{"formula": "Y2Ta5Zn3Pt2", "sg": "P6/mmm", "xc": "ML-r²SCAN", "constant-volume specific heat (Cv, 298 K) [J/g·K]": 0.173}
{"formula": "Fe(IO3)2", "sg": "P21", "xc": "ML-r²SCAN", "constant-volume specific heat (Cv, 298 K) [J/g·K]": 0.434}
{"formula": "Si14K12Co3N2O12", "sg": "P-1", "xc": "ML-r2SCAN+rVV10", "constant-volume specific heat (Cv, 298 K) [J/g·K]": 0.697}
{"formula": "AgTeF6", "sg": "Fm-3m", "xc": "ML-r²SCAN", "constant-volume specific heat (Cv, 298 K) [J/g·K]": 0.524}